Estimates only: a machine-learned model predicted what each named method would give, and no value below is a calculation or measurement. Some random noise has been added.

For the pair dissociation energy (energy needed to split the neutral pair into isolated neutral defects) for the first-neighbour pair formed by the In_Al substitutional defect and an extra Au atom between lattice sites in wurtzite AlN, the ML-estimated HSE06 value is about 0.6 eV.
The ML-estimated HSE06 binding energy for a complex of the Al_Ga substitutional defect and Si occupying one Zn site at nearest-neighbour separation in crystalline InGaZnO4, with Ga and Zn ordered in rows (remark: all defects neutral) is about 0.6 eV.
Question: For the nearest-neighbour pair of an interstitial Ti atom and Na occupying one Hf site in Hf0.5Zr0.5O2 in hafnia's polar orthorhombic form, with Hf and Zr in alternate (001) planes, what is the binding energy (energy released when two neutral defects form a neutral pair) in ML-estimated HSE06? Answer: 7.10 eV.
When one Si atom in place of a host In atom immediately neighbouring substitutional Pt on the In site in bixbyite In2O3 is treated with ML-estimated HSE06, the complex binding energy (sum of the two neutral formation energies minus that of the neutral pair) is -0.1 eV.
For a defect pair in monolayer MoSe2 with one Ru atom adsorbed on the sheet next to substitutional Cl on the Se site, the pair binding energy (energy of the isolated neutral defects minus that of the neutral pair) at the ML-estimated HSE06 level of theory is 2.6 eV.
ML-estimated HSE06 | a complex of a single vanadium interstitial and substitutional H on the O site at nearest-neighbour separation in monoclinic ZrO2 (remark: all defects neutral) | binding energy | 1.9 eV
Note that the ML-estimated HSE06 pair dissociation energy (energy needed to split the neutral pair into isolated neutral defects) for substitutional Nb on the Si site and interstitial N on neighbouring sites in β-Si3N4 is about 4.4 eV.
We consider an interstitial Ag atom immediately neighbouring Sb on the S sublattice in bulk 2H-MoS2, for which the ML-estimated HSE06 pair dissociation energy (energy needed to split the neutral pair into isolated neutral defects) is 0.9 eV.
Modelling the nearest-neighbour configuration of the Bi_O substitutional defect and Bi at a site normally held by O in rutile GeO2 (remark: all defects neutral) with ML-estimated HSE06, one finds that the pairwise binding energy is -0.63 eV.
[ML-estimated HSE06] The defect-pair binding energy for a defect pair in wurtzite GaN with a single Pt interstitial next to one P atom in place of a host Ga atom (remark: all defects neutral) is 2.03 eV.
If you need the pair dissociation energy (energy needed to split the neutral pair into isolated neutral defects) for a single Cr interstitial adjacent to one Au atom in place of a host Zr atom in monoclinic ZrO2, ML-estimated HSE06 gives 5.37 eV.
The predicted neutral-state binding energy for the first-neighbour pair formed by Fe at a site normally held by Ga and an interstitial Li atom in GaSb (F-43m), using ML-estimated HSE06, is 0.5 eV.
If ML-estimated HSE06 is used for an interstitial F atom paired with H on the O sublattice at nearest-neighbour distance in HfZrO4, the resulting pair binding strength (energy by which the neutral pair lies below its separate neutral constituents) is 2.2 eV.
